ML-r²SCAN with HSE06 band edges gives interstitial H in ErFMoO₄ [P2₁/c] (remark: further charges may be stable; 4f levels left out) a (+/0) charge transition level above the VBM of 3.80 eV.

ML-DD-RSH-CAM predicts that Ba-site Sm in B₄BaBi₂O₁₀ [P2₁/c] (remark: further charges may be stable; 4f levels left out) has a (+/0) charge transition level above the VBM of 4.37 eV.

ML-HSE06 predicts that Be-site Al in BeHg₄Se₅ [I4̄] (remark: further charges may be stable) has a (+/0) charge transition level above the VBM of 0.64 eV.

ML-r²SCAN with HSE06 band edges predicts that Hf-site Nb in HfNa₂O₇Si₂ [P1̄] (remark: further charges may be stable) has a (+/0) charge transition level above the VBM of 3.96 eV.

ML-r²SCAN with HSE06 band edges predicts that Sr-site La in F₅SrY [C2/c] (remark: further charges may be stable) has a (+/0) charge transition level above the VBM of 8.29 eV.

ML-HSE06 predicts that interstitial Cu in Be2C [Fm-3m] (remark: further charges may be stable) has a (+/0) charge transition level above the VBM of 1.92 eV.

ML-r²SCAN+rVV10 with HSE06 band edges predicts that interstitial Se in Be2SeS [P4/mmm] (remark: further charges may be stable) has a (+/0) charge transition level above the VBM of 0.66 eV.

ML-r²SCAN with HSE06 band edges predicts that an O vacancy in Ag₂CaO₅Y₂ [C2/m] (remark: further charges may be stable) has a (+/0) charge transition level above the VBM of 1.80 eV.

ML-r²SCAN with HSE06 band edges gives O vacancy in Ba2BeBAsO3 [R3m] (remark: further charges may be stable) a (+/0) charge transition level above the VBM of 1.02 eV.

ML-r²SCAN with HSE06 band edges predicts that V vacancy in Cu3VS4 [P-43m] (remark: further charges may be stable) has a (+/0) charge transition level above the VBM of 0.44 eV.

ML-r²SCAN+rVV10 with HSE06 band edges gives a native I interstitial in I₆Na₂Se [R3̄] (remark: further charges may be stable) a (+/0) charge transition level above the VBM of 1.27 eV.

ML-HSE06 gives Hf-site W in Ag₂HfO₅Si [P2₁2₁2₁] (remark: further charges may be stable) a (+/0) charge transition level above the VBM of 2.07 eV.

ML-r²SCAN+rVV10 with HSE06 band edges predicts that S-site Br in S₃ScSi [R3̄] (remark: further charges may be stable) has a (+/0) charge transition level above the VBM of 2.18 eV.

ML-HSE06 gives a Sn vacancy in In₂S₄Se₆Si₃Sn [Fd3̄m] (remark: further charges may be stable) a (+/0) charge transition level above the VBM of 0.28 eV.

ML-HSE06 gives La-site Zr in La₂O₉W₂ [P1̄] (remark: further charges may be stable) a (+/0) charge transition level above the VBM of 3.72 eV.

ML-r²SCAN with HSE06 band edges predicts that Te on As's site in CaMg2As2 [P-3m1] (remark: further charges may be stable) has a (+/0) charge transition level above the VBM of 1.92 eV.

ML-HSE06 predicts that interstitial H in CdTe [P6422] (remark: further charges may be stable) has a (+/0) charge transition level above the VBM of 0.96 eV.

ML-r²SCAN+rVV10 with HSE06 band edges gives Ti-site Nb in titanium(IV) sulfide [R3̄m] (remark: further charges may be stable) a (+/0) charge transition level above the VBM of 0.49 eV.

ML-HSE06 predicts that vanadium-site Si in O₉V₂Zn₄ [P2₁] (remark: further charges may be stable) has a (+/0) charge transition level above the VBM of 0.21 eV.

ML-r²SCAN with HSE06 band edges gives F-site Se in rubidium magnesium fluoride [P6₃/mmc] (remark: further charges may be stable) a (+/0) charge transition level above the VBM of 3.12 eV.

ML-r²SCAN with HSE06 band edges gives Sn-site As in CaF₆Sn [Fm3̄m] (remark: further charges may be stable) a (+/0) charge transition level above the VBM of 5.33 eV.

ML-r²SCAN with HSE06 band edges predicts that Zn-site Al in N₃YZn₃ [P6₃/mmc] (remark: further charges may be stable) has a (+/0) charge transition level above the VBM of 1.84 eV.

ML-HSE06 gives a native O interstitial in AgCs₃O₈P₂ [C2/m] (remark: further charges may be stable) a (+/0) charge transition level above the VBM of 0.76 eV.

ML-HSE06 gives F on O's site in ZnIn2O4 [Fd-3m] (remark: further charges may be stable) a (+/0) charge transition level above the VBM of 2.92 eV.